compound, space group, method, "absorption cross section per particle volume (C_abs/V) for a small sphere immersed in water, 700 to 1350 nm [μm²/μm³]"
Ag2PdSrTaVY4, P4mm, ML-r²SCAN, 5.76
NiRhY2, P4/mmm, ML-r²SCAN, 7.24
La2Au3Ga, Fmmm, ML-r²SCAN, 5.63
Au2GeHf, R-3, ML-r²SCAN, 3.81
Co3Cu2Ge2, Immm, ML-r²SCAN, 5.20
Zr5Sc5Re2Ru3Rh5, P3m1, ML-r²SCAN, 4.65
Ir2InAu, P-6m2, ML-r²SCAN, 4.36
AsLa4Sn3, Cmmm, ML-r²SCAN+rVV10, 6.68